According to ML-r2SCAN, LaNp6NiSbO17 in P4/nmm has an estimated band gap of 0.6 eV.

According to ML-r2SCAN, Pd2Ru2Zr2W in I4/mmm has an estimated band gap of 0.0 eV.